Calculated results with some random noise added

approximate HSE06 gives a single F atom replacing S as a nearest neighbour of the Re_Mo substitutional defect in 2H-MoS2 (P63/mmc) (remark: the donor level of Re_Mo is probably too deep) a pair binding energy at total charge +1 of 0.24 eV. approximate HSE06 gives C substituting for P adjacent to Zn at a site normally held by In in zinc-blende InP a binding energy when E_F lies at the conduction band's bottom of -0.65 eV. approximate HSE06 predicts that the Li_Ga-Li_Ga complex in β-Ga2O3 (remark: the host may rearrange around Li_Ga–Li_Ga(+2)) has a complex binding energy for total charge +2 of 1.85 eV. approximate HSE06 gives a nearest-neighbor pair of a vacant Zr site and Cl substituting for O in monoclinic ZrO2 (remark: Cl_O–v_Zr can rearrange into a lower defect; the host may rearrange around v_Zr(-2); v_Zr can rearrange into a lower defect) a binding energy (positive if they attract) (Cl_O(+1) + v_Zr(-2) → Cl_O–v_Zr(-1)) of 2.97 eV. approximate HSE06 gives a complex of an empty B lattice site and the V_N defect at nearest-neighbour separation in BN (F-43m) (remark: v_B(-3) may not be converged; v_N can rearrange into a lower defect) a charge-conserving binding energy for v_B(-3) + v_N(+1) → v_B–v_N(-2) of 4.01 eV. approximate HSE06 predicts that the F interstitial adjacent to substitutional Au on the Si site in silicon has a binding energy (positive if they attract) (Fermi level at the valence band's top) of 0.91 eV. approximate HSE06 gives P replacing a Si atom paired with a Si_Hf substitution in HfSiO4 (I41/amd) (remark: P_Si–Si_Hf(-5) can rearrange into a lower defect; P_Si–Si_Hf(-5) may not be converged; some electrons of P_Si(-3) may be the host's own) a pair binding energy at total charge -5 of 1.15 eV. approximate HSE06 gives the 1NN complex of Hf at a site normally held by La with a single O vacancy in hexagonal La2O3 (remark: a level of Hf_La(0) may be missing) a binding energy, neutral complex from neutral partners of -0.1 eV. approximate HSE06 predicts that the N_O-Si_Sc complex in bixbyite Sc2O3 has a defect-pair binding energy for N_O(0) + Si_Sc(+1) → N_O–Si_Sc(+1) of 0.47 eV. approximate HSE06 predicts that the Al_Ti-Nb_Ti complex in tetragonal SrTiO3 (remark: sensitive to the host's soft mode; the perfect host can distort, which the reference lacks) has a binding energy with the Fermi level at the conduction band's bottom of 0.26 eV. approximate HSE06 gives H at an interstitial site and Ti substituting for Si on neighbouring sites in β-Si3N4 a binding energy in the neutral charge state of 1.37 eV. approximate HSE06 predicts that a nearest-neighbor pair of an extra, interstitial H atom and a Sn_Ge substitution in germanium has a binding energy for Sn_Ge(0) + H_i(+1) → Sn_Ge–H_i(+1) of -0.14 eV. approximate HSE06 predicts that Zr substituting for Si paired with a Li_i interstitial in alpha-quartz SiO2 (P3221) has a Fermi-level-dependent binding energy at mid-gap of 0.43 eV. approximate HSE06 predicts that Ga occupying one Zn site immediately neighbouring Ga at a site normally held by Zn in wurtzite ZnO has a binding energy of the pair in charge state +2 of -1.08 eV. approximate HSE06 gives a complex of substitutional F on the O sublattice and a missing Be atom in wurtzite BeO a complex binding energy with E_F at mid-gap of 2.66 eV. approximate HSE06 gives As substituting for Si next to interstitial N in 4H-SiC (P63mc) (remark: N_i can rearrange into a lower defect) an energy gain upon As_Si(+1) + N_i(+1) → As_Si–N_i(+2) of -1.06 eV.